Formula, Symmetry, Functional, Width of the energy range where the principal components of Re ε differ in sign [eV]
rhombohedral La₂Rh₁₅Ag₂, "R3̄m, rhombohedral", ML-r²SCAN, 0.000
hexagonal PbNb₃Te₆, "P6₃/mcm, hexagonal", ML-r²SCAN, 0.002
Mg8RhW2, C2/m, ML-r²SCAN, 0.000
tetragonal RhAu₆Cu, "P4/mmm, tetragonal", ML-r²SCAN, 0.000
monoclinic Ba₆ZnP, "C2/m, monoclinic", ML-r2SCAN+rVV10, 0.000
tetragonal Mg₂InPd₂, "P4/mbm, tetragonal", ML-r²SCAN, 0.000
tetragonal Sr₂Bi₃AgSb₄, "P4̄m2, tetragonal", ML-r2SCAN+rVV10, 0.343
Y2PdZn2, P4/mbm, ML-r²SCAN, 0.000
orthorhombic ZnInCo₂Sn₄, "Imma, orthorhombic", ML-r²SCAN, 0.000
Y2PdAl2, Cmmm, ML-r²SCAN, 0.000
tetragonal Ca₅Nb₃Al₅Zn₃Ag, "P4/nmm, tetragonal", ML-r²SCAN, 0.000
tetragonal Ca₂TiMg₃, "P4mm, tetragonal", ML-r²SCAN, 0.000